Surrogate-model predictions

ferroelectric orthorhombic HfO2, Mo_Hf-C_i complex by ML-HSE06 (remark: shallow levels aren't counted) → transition level above valence band (+2/+1) 3.09 eV